# Properties predicted by machine learning (not simulated directly)

Task: estimate the ML-HSE06 result for Li2V3AgO9 (P-1).
Answer: estimated bandgap energy 3.22 eV

Task: estimate the ML-r²SCAN+rVV10 result for Ag3Ge6Sb5Te19Se2 (C2/c).
Answer: estimated bandgap energy 0.42 eV

Q: What does ML-HSE06 with spin–orbit coupling give for CdSe0.75Te0.25/In0.9375Al0.0625P, strained to GaSb (110) (remark: this method failed a lab check)?
A: The band offset CBM(In0.9375Al0.0625P) − CBM(CdSe0.75Te0.25) is -0.09 eV.

Q: What does ML-r²SCAN+rVV10 with HSE06 band edges give for O on Te's site in MgTe (F-43m) (remark: further charges may be stable)?
A: The (0/−) defect level above the top of the valence band is 2.89 eV.

Task: estimate the ML-r2SCAN result for crystalline MoW on a-HfO2 (remark: a learned potential made the glass).
Answer: unrelaxed work of adhesion 2.62 J m-2

Task: estimate the ML-r²SCAN with HSE06 band edges result for an Er5Si3 contact to Si(001), with Li segregation (remark: this method failed a lab check; 4f levels left out).
Answer: Ec − EF at the interface 0.20 eV

Task: estimate the ML-r2SCAN result for B2O3–SiO2–HfO2 glass (41.8 mol% B2O3, 46.8 mol% SiO2, 11.3 mol% HfO2) (remark: a learned potential made the glass).
Answer: ε(0) 4.26

Q: What does ML-HSE06 give for Lu2ZnO4 (C2/m)?
A: The optical dielectric constant is 3.68.

Q: What does ML-r²SCAN+rVV10 give for BL HfNBr (remark: this method failed a lab check)?
A: The separation work is 0.254 J m-2.

Q: What does ML-HSE06 give for MgAs2O4 (P42/mbc)?
A: The optical dielectric constant is 3.47.

Task: estimate the ML-r²SCAN+rVV10 result for Si0.73B0.27O0.93N0.62 glass (remark: a learned potential made the glass).
Answer: Young's modulus 112 GPa

Q: What does ML-r²SCAN+rVV10 give for the TmBN2 (0001) surface (R-3m)?
A: The surface energy γ is 1.33 J m-2.